Approximate values from a learned model for known or invented materials (not simulated directly)

Within ML-r2SCAN meta-GGA, Ac10HgTeC2I2 (I4mm) is found to have a predicted band gap of 0.00 eV.
Within ML-r2SCAN meta-GGA, the (010) surface of CoFe2Te3 (Imm2) is found to have a surface energy of 0.26 J/m2.
Within ML-r2SCAN with HSE06 band edges, TaS2 on a SiGe(100) substrate (remark: this method failed a lab check) is found to have an electron barrier of 0.50 eV.
Within ML-r2SCAN+rVV10 with HSE06 band edges, Re(0001) on YAlO3(010) (orthorhombic perovskite structure) is found to have an electron barrier of 3.85 eV.
A H interstitial defect in MgCdSe2 (P3m1) was studied in ML-DD-RSH-CAM (remark: further charges may be stable), where its transition level above valence band (+1/0) equals 2.30 eV.
Within ML-r2SCAN meta-GGA, the CoMn(PO4)2 (1-11) surface (P1) is found to have a surface energy of 0.66 J/m2.
Within ML-r2SCAN meta-GGA, Sc2Pd5Ga5 (Pmmm) is found to have a plasma frequency of 4.54 eV.
Within ML-HSE06+SOC, the InP/GaSb0.75As0.25 heterojunction, coherently strained to (001)-oriented GaSb (remark: this method failed a lab check) is found to have an electron barrier from the first layer into the second of 0.13 eV.